film of ZrNi on AlGaN2 (10-10) | ML-r²SCAN with HSE06 band edges (remark: this method failed a lab check) | hole barrier 2.59 eV
V3Si on 4H-SiC(000-1) | ML-r²SCAN with HSE06 band edges (remark: this method failed a lab check) | hole barrier 1.87 eV
film of triiron silicide on AlGaN2 (0001) | ML-r²SCAN with HSE06 band edges (remark: this method failed a lab check) | hole barrier 2.41 eV
film of TaIr on InGaP2 (110) | ML-r²SCAN with HSE06 band edges (remark: this method failed a lab check) | hole barrier 1.00 eV
film of LaNi3 on aluminum nitride (0001) | ML-r²SCAN with HSE06 band edges (remark: this method failed a lab check) | hole barrier 3.07 eV
TaPt3 on GaAs(001) | ML-r²SCAN with HSE06 band edges (remark: this method failed a lab check) | hole barrier 0.59 eV
film of IrSn on indium phosphide (001) | ML-r²SCAN with HSE06 band edges (remark: this method failed a lab check) | hole barrier 0.94 eV
film of lutetium on silicon (110), with segregated Ge | ML-r²SCAN with HSE06 band edges (remark: this method failed a lab check) | hole barrier 0.78 eV